Throughout this document, values are a machine-learned model's estimates of what the named functional would produce, not calculations or measurements. Some random noise has been added.

Applied to a single Sc interstitial where Sr5Si3 meets SiGe(100) (remark: an idealized interface), ML-estimated DFT (r2SCAN) gives the interfacial dopant segregation energy as -1.3 eV.
If you need the relaxed work of separation (cost per unit area of detaching the film, with the impurity on the more favourable face) for the platinum(001)/zinc oxide (10-10) (wurtzite type) junction incorporating 4.8e14 atoms/cm² of F (remark: this method failed a lab check: a work of adhesion's change between two substrates), ML-estimated r2SCAN+rVV10 gives 0.98 J m⁻².
The ML-estimated hybrid DFT (HSE06) data give the binding energy (positive if they attract) (between neutral defects) for a Hf atom occupying a Si lattice site adjacent to a Se atom occupying a C lattice site in 4H-silicon carbide as about 0.42 eV.
The short answer is that the ML-estimated DFT (r2SCAN) interfacial segregation energy for As substituting for Si at an interface site in the Lu3Si5/silicon(111) stack (remark: an idealized interface) is about -0.9 eV.
Within ML-estimated hybrid DFT (HSE06), the association energy (> 0 is attractive) for neutral pair from neutral constituents for the (Li_i + B_i) complex in 4H-silicon carbide comes to 1.0 eV.
According to ML-estimated hybrid DFT (HSE06), the binding energy of the complex for neutral defects (positive means attraction) for a tungsten substitutional complexed with a germanium substitutional in Si-I equals 0.2 eV.
For the Hf_Ge–Nb_Ge pair in Ge, the binding energy for neutral pair from neutral constituents (positive means attraction) expected from ML-estimated hybrid DFT (HSE06) is 1.8 eV.
At the ML-estimated DFT (r2SCAN) level, the work of separation (relaxed, with the impurity staying on whichever surface gives the lower energy) for Ti-terminated titanium silicon carbide (0001) (312 MAX type) covered first with Mg at 0.55 monolayer coverage and then with titanium nitride (001) (remark: not checked against measurements) is 0.83 J m⁻².
Next is interstitial Cl bound to a vacant site bordered by four S in substitutional positions in Si (elemental silicon) (remark: all defects neutral), where ML-estimated hybrid DFT (HSE06) puts the interstitial trapping energy at 2.10 eV.
System: a vacancy decorated with two Zn on adjacent substitutional sites in Si-I; functional: ML-estimated hybrid DFT (HSE06); total binding energy (energy released on assembling the neutral cluster from isolated neutral defects): 3.5 eV.
In the ML-estimated hybrid DFT (HSE06) description of the Ni–Au complex (Ni_La–Au_i) in hexagonal La2O3 (#164), the E_b (neutral pair from neutral constituents, positive means attraction) is 2.1 eV.
Next is the Al3Sc(111)-on-magnesium fluoride (110) (rutile type) interface carrying H impurities at 1.0e15 cm⁻² (remark: this method failed a lab check: a work of adhesion's change between two substrates), where ML-estimated r2SCAN+rVV10 puts the film-substrate work of separation (including relaxation, with the impurity remaining on the surface where it is more stable) at 0.47 J m⁻².
With the ML-estimated DFT (r2SCAN) functional, the bulk-to-interface transfer energy (dopant energy at the best interface site minus that in the semiconductor) for the As_Ge substitutional defect at the buried interface of gallium-covered germanium(100) (remark: an idealized interface) works out to -1.10 eV.
